Learned estimates of DFT results for possibly hypothetical materials (not simulated directly):

formula	space group	case	functional	remark	result
SrSc₂O₄	Pnma	-	ML-PBE0	-	estimated band gap E_g 5.99 eV
amorphous SiN₀.₅₂O₁.₂₂/tungsten disulfide monolayer	-	-	ML-r2SCAN with hybrid band edges	a learned potential made the glass; this method failed a lab check	conduction band offset (barrier for electrons) 2.35 eV
amorphous Ge₀.₃Hf₀.₇O₂/4H-SiC	-	-	ML-r2SCAN with hybrid band edges	a learned potential made the glass; this method failed a lab check	conduction band offset (barrier for electrons) 0.83 eV
BiO(HCO₃)	C2/m	-	ML-r2SCAN+rVV10	-	effective mass of a hole (m*_h) 1.53 m_e
CsYMg₂S₄(0001) surface	P-3m1	-	ML-DFT (r2SCAN)	-	ionization potential 2.05 eV
CuLiCO3	P2_1/c, no. 14	Tb incorporated on the Cu sublattice	ML-hybrid DFT (HSE06)	further charges may be stable; 4f levels left out	(+1/0) charge transition level above the VBM 1.41 eV
Ta₂Co₆C(111) surface	Fm-3m	-	ML-DFT (r2SCAN)	-	workfunction 5.09 eV
NiSi64	R-3m	interstitial Ag	an ML model of the study of a defect (r2SCAN, against HSE06's band edges)	further charges may be stable	defect formation energy at mid-gap under the most favorable growth conditions 2.17 eV
La₅AgAl₆	P2/m	-	ML-DFT (r2SCAN)	-	plasma frequency ω_p 2.42 eV
interface of lead metastannate with Y₀.₅La₀.₅ScO₃ on a (001) La₀.₅Bi₀.₅In₀.₅Y₀.₅O₃ substrate	-	-	an ML model of a dielectric-dependent hybrid + SOC	this method failed a lab check	valence-band offset (first layer minus the second layer) 0.48 eV
SrZn3Al	I4mm	-	ML-DFT (r2SCAN)	-	resistivity ρ at 300 K 14.4 μΩ cm
EuBiV₂O₈(101) surface	I-4	-	ML-DFT (r2SCAN)	-	surface energy σ 0.73 J/m^2
Hg0.1875Cd0.8125S/GaAs0.125P0.875 on InP(001)	-	-	ML-HSE06 + SOC	this method failed a lab check	valence-band offset (first layer minus the second layer) -1.08 eV
K3LiP2O6F2	P-3m1	-	ML-DFT (r2SCAN)	-	effective mass of a hole (m*_h) 4.3 m_e
interface of Bi₀.₅Y₀.₅LuO₃ with strontium zirconate on a (001) BaHf₀.₇₅Sn₀.₂₅O₃ substrate	-	-	an ML model of a dielectric-dependent hybrid + SOC	this method failed a lab check	conduction-band offset (second layer minus the first layer) 0.38 eV
Sr₂MgIn₂As₄	C2/m	-	ML-hybrid DFT (HSE06)	-	estimated band gap E_g 0.73 eV
Ag₂ScIn₂TaS₈	P222₁	-	ML-DFT (r2SCAN)	-	electronic contribution to the dielectric constant from r2SCAN 7.92
Co	P6₃/mmc	dilute Nb impurity	ML-DFT (r2SCAN)	-	solution enthalpy referenced to the pure solute element 0.05 eV
ZnSe0.6875Te0.3125/Si0.1875Ge0.8125 on GaAs(110)	-	-	ML-HSE06 + SOC	this method failed a lab check	conduction-band offset (second layer minus the first layer) -0.19 eV
Ba₄Pr₅C₁₈	C2/c	-	ML-DFT (r2SCAN)	4f levels left out	estimated band gap E_g 0.00 eV
film of AlRh on amorphous alumina	-	-	ML-DFT (r2SCAN)	a learned potential made the glass; this method failed a lab check	effective work function (EWF) 4.24 eV
ZnGa₄Sb₄Se(010) surface	Pmn2₁	-	ML-r2SCAN+rVV10	-	ionization potential 4.66 eV
MgCrSeI	Pmc2₁	-	ML-HSEsol	-	high-frequency dielectric constant 4.88
LaCu4Si3	P4/mmm	(102) surface	ML-DFT (r2SCAN)	-	E_ads(H) from r2SCAN -0.44 eV
Na₄AgPO₄	P2₁/c	neutral V_O, O-rich	ML-r2SCAN+U	-	E_form 4.95 eV
interface of Ga₀.₆₈₇₅Al₀.₃₁₂₅Sb with GaP₀.₈₁₂₅As₀.₁₈₇₅ on a (001) InAs substrate	-	-	ML-HSE06 + SOC	this method failed a lab check	conduction-band offset (second layer minus the first layer) -0.82 eV
amorphous Ni56Ti29Sr15 oxide	-	-	ML-r2SCAN+rVV10	a learned potential made the glass	ΔE_f -2.48 eV per atom
In0.1875Ga0.8125Sb/GaP0.1875Sb0.8125 on GaSb(001)	-	-	ML-HSE06 + SOC	this method failed a lab check	conduction-band offset (second layer minus the first layer) -0.06 eV
La₁₈CdGeO₄₃	Cm	Cdᵢ	ML-r2SCAN with HSE06 band edges	further charges may be stable	(+1/0) charge transition level above the VBM 2.54 eV
K8Li8Pb7ZrF48	P312	-	ML-PBE0	-	E_form -2.62 eV per atom
K₃CuH₄	Pmmn	-	ML-DFT (r2SCAN)	-	effective mass of electrons 0.69 m_e
KBS₂(102) surface	I-42d	from the bulk band edges	ML-hybrid DFT (HSE06)	-	ionization potential 5.32 eV